Machine-learning estimates, not calculations

{"formula": "film of orthorhombic Zr3AlN (010) on monoclinic Nb2Se (100)", "xc": "ML-estimated r2SCAN+rVV10", "work of separation per unit area [J/m²]": 3.31}
{"formula": "film of hexagonal WB2 (0001) on cubic Sc3InN (110)", "xc": "ML-estimated r2SCAN+rVV10", "work of separation per unit area [J/m²]": 3.12}